Estimates for ideal, clean interfaces

Within ML-estimated r2SCAN+rVV10, a Cmc21 Sr2Nb2O7(010)/Fm-3m SrF2(110) stack is found to have an ideal work of separation of 1.3 J m-2. I4/m Nb21S8(100) on Fm-3m PbTe(100) was studied in ML-estimated r2SCAN+rVV10 (remark: this method failed a lab check: work of separation), where its ideal work of separation equals 1.8 J m-2. a Pm-3m YPd3(111)/Pm-3m YPt3(111) stack was studied in ML-estimated r2SCAN+rVV10, where its ideal work of separation equals 3.8 J m-2. Within ML-estimated r2SCAN+rVV10, a P-62m Pt2Ge(10-10)/F-43m GaP(100) stack (remark: this method failed a lab check: work of separation) is found to have an ideal work of separation of 2.7 J m-2. Within ML-estimated r2SCAN+rVV10, a P42/nmc HfO2(101)/P-3m1 MgI2(0001) stack is found to have an ideal work of separation of 0.3 J m-2. Within ML-estimated r2SCAN+rVV10, a Fm-3m TiN(100)/P63/mmc Hf2S(10-10) stack is found to have an ideal work of separation of 1 J m-2. Within ML-estimated r2SCAN+rVV10, the ZrO2(100) (polar orthorhombic hafnia structure)/Ca(001) interface (remark: this method failed a lab check: a work of adhesion's change between two substrates) is found to have an ideal work of separation of 1.5 J m-2. a P63/mmc PtSb(10-10)/Fd-3m Si(100) stack was studied in ML-estimated r2SCAN+rVV10 (remark: this method failed a lab check: work of separation), where its ideal work of separation equals 1.8 J m-2. Within ML-estimated r2SCAN+rVV10, a Pnnm CrB4(100)/Pnma Ca2GeO4(010) stack (remark: this method failed a lab check: work of separation) is found to have an ideal work of separation of 1.9 J m-2. a Pm-3n Nb3Sn(110)/Pm-3m YAg(100) stack was studied in ML-estimated r2SCAN+rVV10, where its ideal work of separation equals 3 J m-2. a Pca21 HfO2(110)/P3121 AlAsO4(01-12) stack was studied in ML-estimated r2SCAN+rVV10, where its ideal work of separation equals 1.7 J m-2. Within ML-estimated r2SCAN+rVV10, a Cmcm TiSi2(010)/Pmmn Ag3Sn(001) stack is found to have an ideal work of separation of 2.2 J m-2. Within ML-estimated r2SCAN+rVV10, a P63mc CdS(0001)A/Pnma SrCaGe(001) stack is found to have an ideal work of separation of 1.4 J m-2. a Pnma Co2Si(101)/Im-3m Nb(110) stack was studied in ML-estimated r2SCAN+rVV10, where its ideal work of separation equals 5.2 J m-2. Pm-3m ScAl3(110) on Cmcm ScGe2(021) was studied in ML-estimated r2SCAN+rVV10, where its ideal work of separation equals 2.5 J m-2. an I4/mcm V5Si3(110)/Pm-3m TbMg(111) stack was studied in ML-estimated r2SCAN+rVV10, where its ideal work of separation equals 2.9 J m-2. Within ML-estimated r2SCAN+rVV10, a P63/mmc Os(0001)/R-3 CaSnO3(0001) stack (remark: this method failed a lab check: work of separation) is found to have an ideal work of separation of 0.6 J m-2. Within ML-estimated r2SCAN+rVV10, a Pnma Sr3GeO(100)/Cmc21 BaMgF4(010) stack is found to have an ideal work of separation of 0.7 J m-2. Within ML-estimated r2SCAN+rVV10, P-6m2 WC(10-10) on F-43m LiZnP(110) (remark: this method failed a lab check: work of separation) is found to have an ideal work of separation of 1.5 J m-2. Within ML-estimated r2SCAN+rVV10, a Fd-3m ScNi2(111)/P-3m1 CaZn2As2(0001) stack (remark: this method failed a lab check: work of separation) is found to have an ideal work of separation of 2.3 J m-2. Within ML-estimated r2SCAN+rVV10, an I41/amd WB(001)/R-3c Al2O3(01-12) stack (remark: this method failed a lab check: work of separation) is found to have an ideal work of separation of 1.6 J m-2. Within ML-estimated r2SCAN+rVV10, a Pm-3m ScAl3(100)/C2/m Al2O3(100) stack (remark: this method failed a lab check: work of separation) is found to have an ideal work of separation of 0.7 J m-2. a Pnma Cr3C(010)/Fd-3m YRh2(111) stack was studied in ML-estimated r2SCAN+rVV10, where its ideal work of separation equals 4.3 J m-2. a P63/mmc RhTe(10-11)/P6/mmm LaGa2(0001) stack was studied in ML-estimated r2SCAN+rVV10, where its ideal work of separation equals 2.9 J m-2. Within ML-estimated r2SCAN+rVV10, the SrMoO4(112) (scheelite structure)/Ce(001) interface (remark: this method failed a lab check: a work of adhesion's change between two substrates) is found to have an ideal work of separation of 2.1 J m-2. Within ML-estimated r2SCAN+rVV10, a Pm-3m FeNi3(100)/Fm-3m CaO(100) stack (remark: this method failed a lab check: work of separation) is found to have an ideal work of separation of 1.3 J m-2. Within ML-estimated r2SCAN+rVV10, Fm-3m AgBr(111) on P63/mmc CaIn2P2(0001) is found to have an ideal work of separation of 1 J m-2. Within ML-estimated r2SCAN+rVV10, a P63/mmc ZrNi3(10-11)/Fm-3m LaBi(100) stack is found to have an ideal work of separation of 2.3 J m-2. a Fm-3m LuS(100)/P42/mnm TiO2(100) stack was studied in ML-estimated r2SCAN+rVV10 (remark: this method failed a lab check: work of separation), where its ideal work of separation equals 1.6 J m-2. the Mo2N(001) (anti-anatase structure)/Ce(111) interface was studied in ML-estimated r2SCAN+rVV10 (remark: this method has passed no lab check, and failed one on pairs that react), where its ideal work of separation equals 3.2 J m-2. Within ML-estimated r2SCAN+rVV10, a C2/m Ga2O3(100)/Fd-3m ZnRh2O4(100) stack is found to have an ideal work of separation of 1.4 J m-2. an I4/mmm Sr2TiO4(001)/R-3m NaRhO2(10-14) stack was studied in ML-estimated r2SCAN+rVV10, where its ideal work of separation equals 1 J m-2.